# Estimates from a network trained on simulations for materials that may not exist (not first-principles results)

We ran ML-r2SCAN meta-GGA on NaBeAs (space group P1, no. 1) and found that its shear modulus G is 31.5 GPa.
We ran ML-r2SCAN+rVV10 on Hf₇ScN₂ (space group P4₂/mcm, no. 132) and found that its shear modulus G is 80 GPa.
We ran ML-r2SCAN meta-GGA on RaO (space group Pm-3m) and found that its shear modulus G is 32.0 GPa.
We ran ML-r2SCAN meta-GGA on Mn₃Ni₄Ir (space group C2/m, no. 12) and found that its shear modulus G is 89 GPa.